# ML estimates for real and hypothetical materials

At the ML-r2SCAN+rVV10 with HSE06 band edges level, ML MoSe₂ contacted by Cu(111) (remark: this method failed a lab check) shows a barrier height ΦBn of 0.6 eV.
At the ML-r2SCAN+rVV10 with HSE06 band edges level, monolayer HfSe2 on AuIn2(111) (remark: this method failed a lab check) shows a barrier height ΦBn of 0.2 eV.
At the ML-r2SCAN+rVV10 with HSE06 band edges level, ML HfS₂ contacted by Al(110) (remark: this method failed a lab check) shows a barrier height ΦBn of 0.3 eV.
At the ML-r2SCAN+rVV10 with HSE06 band edges level, ML PdSe₂ contacted by ZrSiSe (remark: this method failed a lab check) shows a barrier height ΦBn of 1.2 eV.
At the ML-r2SCAN+rVV10 with HSE06 band edges level, ML WS₂ contacted by Cd(10-10) (remark: this method failed a lab check) shows a barrier height ΦBn of 0.5 eV.
At the ML-r2SCAN+rVV10 with HSE06 band edges level, ML MoSe₂ contacted by Cr(110) (remark: this method failed a lab check) shows a barrier height ΦBn of 0.8 eV.
At the ML-r2SCAN+rVV10 with HSE06 band edges level, ML PdS₂ contacted by Ni(111) (remark: this method failed a lab check) shows a barrier height ΦBn of 0.8 eV.
According to ML-r2SCAN+rVV10 with HSE06 band edges, ML GeS contacted by Au(110) (remark: this method failed a lab check) has a barrier height ΦBn of 1.0 eV.
At the ML-r2SCAN+rVV10 with HSE06 band edges level, ML SnSe contacted by PtTe₂ (remark: this method failed a lab check) shows a barrier height ΦBn of 0.9 eV.
At the ML-r2SCAN+rVV10 with HSE06 band edges level, ML BiOCl contacted by RhTe₂ (remark: this method failed a lab check) shows a barrier height ΦBn of 0.4 eV.
According to ML-r2SCAN+rVV10 with HSE06 band edges, monolayer α-In2Se3 (tetrahedral In down) on Au(110) (remark: this method failed a lab check) has a barrier height ΦBn of 0.3 eV.
According to ML-r2SCAN+rVV10 with HSE06 band edges, monolayer MoSi2N4 on RuO2(110) (remark: this method failed a lab check) has a barrier height ΦBn of 1.5 eV.
According to ML-r2SCAN+rVV10 with HSE06 band edges, ML PdSe₂ contacted by NiSi₂(111) (remark: this method failed a lab check) has a barrier height ΦBn of 1.0 eV.
At the ML-r2SCAN+rVV10 with HSE06 band edges level, ML SnS₂ contacted by Al(111) (remark: this method failed a lab check) shows a barrier height ΦBn of 0.9 eV.
At the ML-r2SCAN+rVV10 with HSE06 band edges level, ML BiOBr contacted by Cr(100) (remark: this method failed a lab check) shows a barrier height ΦBn of -0.7 eV.
According to ML-r2SCAN+rVV10 with HSE06 band edges, ML Sb₂Te₃ contacted by Zn(10-10) (remark: this method failed a lab check) has a barrier height ΦBn of -0.1 eV.
According to ML-r2SCAN+rVV10 with HSE06 band edges, ML MoSe₂ contacted by Ta₂Se (remark: this method failed a lab check) has a barrier height ΦBn of 0.3 eV.
At the ML-r2SCAN+rVV10 with HSE06 band edges level, ML PdSe₂ contacted by Cu(110) (remark: this method failed a lab check) shows a barrier height ΦBn of 0.9 eV.
According to ML-r2SCAN+rVV10 with HSE06 band edges, ML InSe contacted by PtTe (remark: this method failed a lab check) has a barrier height ΦBn of 0.7 eV.
According to ML-r2SCAN+rVV10 with HSE06 band edges, ML ZrS₃ contacted by VTe₂ (remark: this method failed a lab check) has a barrier height ΦBn of 0.3 eV.
At the ML-r2SCAN+rVV10 with HSE06 band edges level, ML HfSe₂ contacted by IrTe₂ (remark: this method failed a lab check) shows a barrier height ΦBn of 0.3 eV.
At the ML-r2SCAN+rVV10 with HSE06 band edges level, ML PtS₂ contacted by Zn(10-10) (remark: this method failed a lab check) shows a barrier height ΦBn of 0.8 eV.
At the ML-r2SCAN+rVV10 with HSE06 band edges level, ML PbI₂ contacted by W(110) (remark: this method failed a lab check) shows a barrier height ΦBn of 1.1 eV.
According to ML-r2SCAN+rVV10 with HSE06 band edges, ML GaSe contacted by W(100) (remark: this method failed a lab check) has a barrier height ΦBn of 1.7 eV.
According to ML-r2SCAN+rVV10 with HSE06 band edges, ML MoS₂ contacted by Ru(11-20) (remark: this method failed a lab check) has a barrier height ΦBn of 0.9 eV.
At the ML-r2SCAN+rVV10 with HSE06 band edges level, ML InSe contacted by Ru(11-20) (remark: this method failed a lab check) shows a barrier height ΦBn of 1.0 eV.
According to ML-r2SCAN+rVV10 with HSE06 band edges, monolayer arsenene on Ru(0001) (remark: this method failed a lab check) has a barrier height ΦBn of 0.9 eV.
At the ML-r2SCAN+rVV10 with HSE06 band edges level, ML GaTe contacted by TaC(100) (remark: this method failed a lab check) shows a barrier height ΦBn of 0.3 eV.
At the ML-r2SCAN+rVV10 with HSE06 band edges level, ML MoS₂ contacted by Ti₃C₂Cl₂ (remark: this method failed a lab check) shows a barrier height ΦBn of 0.5 eV.
At the ML-r2SCAN+rVV10 with HSE06 band edges level, ML HfS₂ contacted by Au(100) (remark: this method failed a lab check) shows a barrier height ΦBn of 0.3 eV.
At the ML-r2SCAN+rVV10 with HSE06 band edges level, ML HfS₂ contacted by Al(111) (remark: this method failed a lab check) shows a barrier height ΦBn of 0.3 eV.